ML-r2SCAN predicts that amorphous silicon tantalum yttrium oxide (Ta/(Si+Ta+Y) = 0.42, Y/(Si+Ta+Y) = 0.09) (remark: a learned potential made the glass) has a predicted bandgap with tail states of 3.9 eV. ML-r2SCAN+D3 gives amorphous Te-As-Ge (21 at.% As and 20 at.% Ge, balance Te) (remark: a learned potential made the glass) a predicted bandgap without tail states of 1.0 eV. ML-r2SCAN+D3 gives amorphous S-Te-Ge-Sb (36 at.% Te, 21 at.% Ge and 5 at.% Sb, balance S) (remark: a learned potential made the glass) a predicted bandgap without tail states of 1.4 eV. ML-r2SCAN+D3 predicts that amorphous Te-Si (19 at.% Si, balance Te) (remark: a learned potential made the glass) has a predicted bandgap without tail states of 1.1 eV. ML-r2SCAN+D3 gives amorphous Si26Se74 (remark: a learned potential made the glass) a predicted bandgap without tail states of 2.2 eV. ML-r2SCAN predicts that amorphous SiYON (24 at.% Si, 14.1 at.% Y, 47 at.% O and 14.8 at.% N) (remark: a learned potential made the glass) has a predicted bandgap with tail states of 3.7 eV. ML-HSE06 gives amorphous GeScON (27 at.% Ge, 9 at.% Sc, 57 at.% O and 7 at.% N) (remark: a learned potential made the glass) a predicted bandgap with tail states of 4.1 eV. ML-r2SCAN+D3 gives amorphous Se-Te-As-Ge (24 at.% Te, 22 at.% As and 20 at.% Ge, balance Se) (remark: a learned potential made the glass) a predicted bandgap without tail states of 1.3 eV. ML-HSE06 gives amorphous Si49Al24Sr19Ti8 oxynitride with 34% N (remark: a learned potential made the glass) a predicted bandgap with tail states of 3.6 eV. ML-HSE06 predicts that amorphous Se-Sb-Te-As-Si (18 at.% Sb, 15 at.% Te, 12 at.% As and 5 at.% Si, balance Se) (remark: a learned potential made the glass) has a predicted bandgap without tail states of 1.9 eV. ML-HSE06 predicts that amorphous silicon aluminum oxide (Si<sub>0.92</sub>Al<sub>0.08</sub>O<sub>1.96</sub>) (remark: a learned potential made the glass) has a predicted bandgap with tail states of 6.3 eV. ML-HSE06 gives amorphous Se-As-Sb (15 at.% As and 10 at.% Sb, balance Se) (remark: a learned potential made the glass) a predicted bandgap without tail states of 1.9 eV. ML-HSE06 predicts that amorphous MgGeSrON (16.3 at.% Mg, 15.4 at.% Ge, 13.6 at.% Sr, 43.3 at.% O and 11.5 at.% N) (remark: a learned potential made the glass) has a predicted bandgap with tail states of 3.6 eV. ML-r2SCAN+D3 gives amorphous Se-Si (7 at.% Si, balance Se) (remark: a learned potential made the glass) a predicted bandgap without tail states of 1.7 eV. ML-HSE06 predicts that amorphous O-Sb (19 at.% Sb, balance O) (remark: a learned potential made the glass) has a predicted bandgap without tail states of 3.6 eV. ML-HSE06 gives amorphous Se-Sb-As-Te (21 at.% Sb, 15 at.% As and 15 at.% Te, balance Se) (remark: a learned potential made the glass) a predicted bandgap without tail states of 1.7 eV.